# Neural-network predictions for real and hypothetical materials

Pt(001) on top of MgO(001)
functional: ML-r2SCAN+rVV10
remark: this method failed a lab check
interface separation energy: 1.09 J/m2

V(110) on top of TeO₂(100)
functional: ML-r2SCAN+rVV10
remark: this method failed a lab check
interface separation energy: 5.15 J/m2

V(110) on top of Ta-ended Ta₂B(001)
functional: ML-r2SCAN+rVV10
remark: this method failed a lab check
interface separation energy: 5.03 J/m2

Re(0001) on MoSi-ended Mo3Si(001) (A15 structure)
functional: ML-r2SCAN+rVV10
remark: this method failed a lab check
interface separation energy: 4.65 J/m2

Bi(0001) on ZrSi(210) (FeB structure)
functional: ML-r2SCAN+rVV10
remark: this method failed a lab check
interface separation energy: 0.88 J/m2

Os(0001) on top of NaCl(110)
functional: ML-r2SCAN+rVV10
remark: this method failed a lab check
interface separation energy: 0.60 J/m2

Pt(111) on top of Ca-ended CaTiO₃(010)
functional: ML-r2SCAN+rVV10
remark: this method failed a lab check
interface separation energy: 1.17 J/m2

Ir(111) on MgB2(10−11) (aluminium diboride structure)
functional: ML-r2SCAN+rVV10
remark: this method failed a lab check
interface separation energy: 3.98 J/m2

RuAl(110) on top of B-ended ReB₂(0001)
functional: ML-r2SCAN+rVV10
remark: this method failed a lab check
interface separation energy: 3.72 J/m2

Ir(001) on Si2N2O(110) (sinoite structure)
functional: ML-r2SCAN+rVV10
remark: this method failed a lab check
interface separation energy: 2.47 J/m2

Ni(111) on top of TiO2-ended BaTiO₃(001)
functional: ML-r2SCAN+rVV10
remark: this method failed a lab check
interface separation energy: 1.78 J/m2

TiN(001) on top of K-ended KMgF₃(001)
functional: ML-r2SCAN+rVV10
remark: this method failed a lab check
interface separation energy: 0.31 J/m2

Rh(001) on top of BaWO₄(101)
functional: ML-r2SCAN+rVV10
remark: this method failed a lab check
interface separation energy: 0.78 J/m2

RuAl(110) on top of HfSi(111)
functional: ML-r2SCAN+rVV10
remark: this method failed a lab check
interface separation energy: 3.79 J/m2

CoAl(110) on top of Mo₂C(111)
functional: ML-r2SCAN+rVV10
remark: this method failed a lab check
interface separation energy: 3.30 J/m2

Ir(111) on Na2O(111) (antifluorite structure)
functional: ML-r2SCAN+rVV10
remark: this method failed a lab check
interface separation energy: 0.74 J/m2